Machine-learning estimates, not calculations

Task: estimate the ML-predicted r2SCAN+rVV10 result for a film of TiIr₃ (110) on RbNdSe₂ (10-14) (remark: this method failed a lab check: work of separation).
Answer: work of separation 1.67 J/m²

Task: estimate the ML-predicted r2SCAN+rVV10 result for a film of BP (110) on LiO (10-12).
Answer: work of separation 3.65 J/m²

Q: What does ML-predicted r2SCAN+rVV10 give for a film of ScNi₂ (111) on MoGe₂ (100)?
A: The work of separation is 3.55 J/m².

Task: estimate the ML-predicted r2SCAN+rVV10 result for a film of TiS₂ (0001) on PtS (100).
Answer: work of separation 1.17 J/m²